Estimates for ideal, clean interfaces

formula	theory	remark	result
cubic Cs₂PbCl₆(100) covered by monoclinic YTaO₄(001)	surrogate r²SCAN+rVV10	-	work of separation (WoS) 0.4 J/m²
cubic ScF₃(110) covered by monoclinic TaSe₃(001)	surrogate r²SCAN+rVV10	this method failed a lab check: work of separation	work of separation (WoS) 0.3 J/m²
rhombohedral Fe₂O₃(0001) covered by hexagonal NbB₂(101̄1)	surrogate r²SCAN+rVV10	this method failed a lab check: work of separation	work of separation (WoS) 1.7 J/m²
cubic Cr₃Si(110) covered by cubic Cu(100)	surrogate r²SCAN+rVV10	-	work of separation (WoS) 4.1 J/m²
Co(0001)–HfO₂(100) (polar orthorhombic hafnia type) interface	surrogate r²SCAN+rVV10	this method failed a lab check: a work of adhesion's change between two substrates	interfacial cleavage energy 1.4 J/m²
hexagonal ZnS(0001)A covered by cubic ZnSe(111)A	surrogate r²SCAN+rVV10	-	work of separation (WoS) 1.2 J/m²
tetragonal InGaAs₂(001) [zincblende (100)] covered by rhombohedral PtCoO₂(0001)	surrogate r²SCAN+rVV10	this method failed a lab check: work of separation	work of separation (WoS) 3.5 J/m²
cubic TlCl(100) covered by hexagonal GaN(112̄0)	surrogate r²SCAN+rVV10	-	work of separation (WoS) 0.5 J/m²
monoclinic LaNbO₄(110) covered by cubic BeS(110)	surrogate r²SCAN+rVV10	-	work of separation (WoS) 0.9 J/m²
trigonal MgCl₂(0001) covered by cubic RbCaF₃(110)	surrogate r²SCAN+rVV10	-	work of separation (WoS) 0.2 J/m²
Pnma SrNbO3(010) on F-43m GaAs(100)	surrogate r²SCAN+rVV10	this method failed a lab check: work of separation	work of separation (WoS) 1.5 J/m²
P6/mmm FeSn(0001) on P42/mnm MgF2(101)	surrogate r²SCAN+rVV10	this method failed a lab check: work of separation	work of separation (WoS) 0.6 J/m²
orthorhombic CoGe₂(111) covered by orthorhombic CrB₄(100)	surrogate r²SCAN+rVV10	-	work of separation (WoS) 3.8 J/m²
tetragonal Pd₄Se(001) covered by trigonal Sb₂Te(0001)	surrogate r²SCAN+rVV10	-	work of separation (WoS) 2.2 J/m²
rhombohedral CaSnF₆(011̄2) covered by tetragonal MgSiAs₂(100)	surrogate r²SCAN+rVV10	-	work of separation (WoS) 0.8 J/m²
W(111) [Im3̄m] covered by cubic LaMg(100)	surrogate r²SCAN+rVV10	-	work of separation (WoS) 3.2 J/m²
C2/m In2Si2O7(110) on P-3m1 AgScSe2(10-10)	surrogate r²SCAN+rVV10	-	work of separation (WoS) 1.1 J/m²
W(110) [Im3̄m] covered by cubic NdHg(110)	surrogate r²SCAN+rVV10	-	work of separation (WoS) 3 J/m²
cubic SnTe(110) covered by monoclinic BaBiO₃(111)	surrogate r²SCAN+rVV10	-	work of separation (WoS) 1.1 J/m²
W(110) [Pm3̄n] covered by tetragonal TiGa₃(101)	surrogate r²SCAN+rVV10	-	work of separation (WoS) 5 J/m²
cubic NiO(100) covered by orthorhombic HfSi₂(010)	surrogate r²SCAN+rVV10	this method failed a lab check: work of separation	work of separation (WoS) 1.3 J/m²
cubic MgAl₂O₄(100) covered by cubic Na(100)	surrogate r²SCAN+rVV10	this method failed a lab check: work of separation	work of separation (WoS) 1.6 J/m²
hexagonal Co(0001) covered by hexagonal SrAg₅(101̄0)	surrogate r²SCAN+rVV10	-	work of separation (WoS) 2.2 J/m²
tetragonal SrAu₂O₄(110) covered by cubic C(111)	surrogate r²SCAN+rVV10	-	work of separation (WoS) 2.8 J/m²